Estimates, from a fitted model

Columns: ML-estimated formation enthalpy per atom [eV/atom]; ML-estimated thermal conductivity k [W/(cm K)]; ML-estimated polycrystalline bulk modulus [GPa]; ML-estimated Debye temperature Θ_D [K]
ScSi₃B₆Fe₅: -0.49 0.10 201 710
Cs2S2Se3O16 (P-421m): -1.2 0.012 19.6 210
Rb₄CdI₆: -1.5 0.0044 10.9 100
Mg₂Ge₀.₈₃Sn₀.₁₇: -0.35 0.040 52 460
MnSc₂: -0.15 0.042 66 320
CsInBiCl₇: -1.4 0.0042 14.2 150
Li₂MgCl₄: -2.2 0.019 31.5 340
YTe₂: -1.3 0.21 61 220